Neural-network predictions for materials that may not exist

Bi₂AsS₂ in P1̄, triclinic, vacancy-mediated As self-diffusion, ion charge: 2, path: the easiest
functional: ML-HSE06 on a learned potential's paths
migration energy barrier: 1.10 eV

Hf₂Ga₃/Si(111) Schottky junction
functional: ML-r²SCAN
γ_int: 0.78 J m-2

CeAs₂O₇ in C2/c, monoclinic, Y_Ce, in the growth that favours it most
functional: ML-r2SCAN with HSE06 band edges
remark: further charges may be stable
formation energy ΔEf with the Fermi level at the center of the bandgap: 1.24 eV

Fe₃Cr₃B₈ in Pmm2, orthorhombic
functional: ML-r²SCAN
compression modulus: 253 GPa

Pd₅B₂(111̄) [C2/c] on a Bi₂Al₄O₉(001) [Pbam] substrate
functional: ML-r2SCAN+rVV10 with HSE06 band edges
remark: this method failed a lab check
electron barrier height: 1.66 eV

Rh₂P/6H-SiC(0001̄) Schottky junction
functional: ML-r2SCAN with HSE06 band edges
remark: this method failed a lab check
electron barrier height: 0.94 eV

Nd2IrPt in P21/m, (10-1) surface
functional: ML-PBEsol
workfunction: 2.94 eV

CuAlSn2 in C2/m, (100) surface
functional: ML-r2SCAN+rVV10
workfunction: 4.36 eV

FeSr₄Te₅ in I4, tetragonal
functional: ML-r2SCAN+U
effective hole mass: 3.24 m₀

In₃AsSe₆ in Cm, monoclinic, (010) face
functional: ML-RPBE
DFT (RPBE) adsorption energy for N*: 1.84 eV

SrZrB₂O₆ in R3̄c, rhombohedral, at 300 K
functional: ML-r²SCAN
isotope-pure lattice thermal conductivity (LTC): 3.8 W/(m K)

BeLuRbF₆ in P2₁/m, monoclinic
functional: ML-r²SCAN
effective hole mass: 15.5 m₀